K₅UO₆ (C2/m, monoclinic) | ML-r²SCAN+rVV10 | energy difference from the first conduction band to the next with the same spin: 0.69 eV
CsPrBeSe₃ (Cmcm, orthorhombic) | ML-r²SCAN+rVV10 shifted to the HSE06 gap | E_onset (direct absorption, α = 10/μm): 3.58 eV